Estimated by a model fitted to DFT

SiC [P63mc], Bi hopping via vacancies, 4H, on C's site, paired with a vacancy of C, charge -2 / ML-predicted r2SCAN / migration barrier 4.51 eV